Machine-learning estimates, not calculations

| Crystal | System | Functional | Result |
|---|---|---|---|
| polar orthorhombic HfO2 | Nb occupying one Hf site with substitutional F on the O site as its nearest neighbour | ML-predicted HSE06 | binding energy with the Fermi level at the conduction band's bottom 0.56 eV |
| SiC | -1 state of Bi on C moving with a neighbouring V_C, 3C | surrogate HSE06 | rate-limiting migration barrier 5.32 eV |